Estimates, from a fitted model

For each compound: ML-estimated fundamental gap [eV]; ML-estimated bulk modulus [GPa]; ML-estimated thermal conductivity [W/(m K)]; ML-estimated Debye temperature θ_D [K]; ML-estimated atomic volume [Å³]
Cl₂S₉Si₃Sr₄ 3.73, 39.3, 1.01, 277, 24.9
AlAuGeS4 2.66, 44.8, 0.97, 245, 21.8
AsCdCs 0.54, 23.7, 1.45, 169, 32.0
MnO₁₁V₄ 1.47, 81, 2.51, 446, 13.03
Fe₃O₁₂WY₃ 1.97, 169, 2.95, 485, 11.88
Sr₀.₈Ba₀.₂Nb₂O₆ 3.47, 116, 2.02, 439, 13.26
GeNa₂S₃ 3.18, 26.8, 1.61, 257, 23.6
Fe₂I₅S₄Sr₄ 1.95, 32.2, 1.00, 187, 30.0